ML-r²SCAN+rVV10 and r²SCAN gives Ca2Ga2S5 (No. 1) a peak electromechanical coupling k² of the shear thickness mode of 4.9 %.

ML-r²SCAN and HSE06 predicts that ordered In1.5Ga0.5O3 (No. 36) has a peak electromechanical coupling k² of the shear thickness mode of 4.1 %.

ML-r²SCAN+U and HSE06 gives AlCrSbO6 (No. 102) a peak electromechanical coupling k² of the shear thickness mode of 0.2 %.

ML-r²SCAN predicts that KBe2F5 (C2) has a peak electromechanical coupling k² of the shear thickness mode of 1.0 %.

ML-r²SCAN predicts that Be2SiS4 (No. 121) has a peak electromechanical coupling k² of the shear thickness mode of 0.6 %.

ML-r²SCAN+rVV10 and r²SCAN predicts that Ni2P4Se9S3 (No. 5) has a peak electromechanical coupling k² of the shear thickness mode of 0.4 %.

ML-r²SCAN predicts that Bi2ZrO5 (No. 36) has a peak electromechanical coupling k² of the shear thickness mode of 14.6 %.

ML-r²SCAN gives YSc2Nb3O12 (No. 156) a peak electromechanical coupling k² of the shear thickness mode of 2.4 %.